Surrogate-model predictions

bulk 2H-MoS2 in P63/mmc, W diffusing interstitially, triply positive | ML-HSE06 | migration barrier: 1.59 eV
alpha-Al2O3 in R-3c, Y_Al-P_Al | ML-predicted HSE06 | binding energy (positive if they attract) (between neutral defects): 0.47 eV
m-HfO2, Fe_i-Lu_Hf | estimated HSE06 (remark: shallow levels aren't counted) | transition level below conduction band (+2/+1): 3.59 eV
hexagonal La2O3 in P-3m1, Te_O-Sn_La | surrogate HSE06 | binding energy (positive if they attract) (Sn_La(-3) + Te_O(0) → Sn_La–Te_O(-3)): 1.18 eV
4H-SiC in P63mc, Ag on Si's site next to Al on C's site | ML-estimated HSE06 (remark: shallow levels aren't counted) | transition level above valence band (-1/-2): 2.05 eV
wurtzite AlN in P63mc, Ru diffusing interstitially, net charge 0 | estimated r²SCAN | migration barrier: 1.41 eV
wurtzite GaN in P63mc, Fe on Ga's site next to Hf on Ga's site | estimated HSE06 | binding energy (positive if they attract) (between neutral defects): 1.14 eV
cubic MgO in Fm-3m, F_i-Li_Mg | ML-HSE06 | binding energy (positive if they attract) (Li_Mg(-1) + F_i(+1) → Li_Mg–F_i(0)): 1.29 eV
monoclinic ZrO2 in P21/c, Mn_Zr-Hf_Zr | estimated HSE06 | binding energy (positive if they attract) (Hf_Zr(0) + Mn_Zr(-2) → Hf_Zr–Mn_Zr(-2)): 0.01 eV
zinc-blende GaP in F-43m, V_P-In_Ga | ML-predicted HSE06 | binding energy (positive if they attract) (In_Ga(0) + v_P(+1) → In_Ga–v_P(+1)): 0.67 eV
monoclinic HfZrO4 in Pc, Na_Hf-Mg_Zr, atomically ordered alloy | estimated HSE06 (remark: shallow levels aren't counted) | transition level above valence band (0/-1): 1.06 eV
zinc-blende GaAs in F-43m, W diffusing interstitially, net charge 0 | surrogate r²SCAN | migration barrier: 1.16 eV
low quartz (SiO2), Zn_Si-Y_Si | ML-estimated HSE06 | binding energy (positive if they attract) (between neutral defects): 2.06 eV
TiO2 in I41/amd, F migration by the interstitial mechanism, anatase, charge -1 | estimated r²SCAN | migration barrier: 0.53 eV
diamond cubic Si in Fd-3m, Si_i-N_Si | ML-estimated HSE06 (remark: shallow levels aren't counted) | transition level below conduction band (+1/-1): 0.48 eV
diamond (C), Na_i-Sn_C | ML-HSE06 | binding energy (positive if they attract) (Sn_C(0) + Na_i(+1) + 2 e⁻ → Sn_C–Na_i(-1)): 0.46 eV